Rough figures, taken from calculations and perturbed at random

With approximate HSE, we obtain for the Ti_Hf–Sr_Hf center in monoclinic HfO₂ (P2₁/c) (remark: the host may rearrange around Sr_Hf–Ti_Hf(0)) an Ec − ε(0/-2) of 4.39 eV. With approximate HSE, we obtain for a vanadium atom occupying a silicon lattice site neighboring an arsenic atom occupying a silicon lattice site in 4H-SiC an association energy for As_Si• + vanadium_Si′ → (As_Si–vanadium_Si)× (isolated defects minus complex) of 0.47 eV. With approximate HSE, we obtain for the Gaᵢ–Zn_Ga center in wurtzite GaN (P6₃mc) (remark: Zn_Ga–Ga_i(+2) has rearranged away from the named sites) an association energy for EF at midgap (isolated defects minus complex) of 3.26 eV. With approximate HSE, we obtain for the La_Al–Cl_O center in sapphire (Al₂O₃) an ε(+2/+1) − Ev of 0.99 eV. Calculations on the point defect Sc_Al in wurtzite AlN (P6₃mc) with approximate HSE (remark: at or just beyond a band edge in HSE06) yield an acceptor ionization energy (0/-1) of 5.53 eV.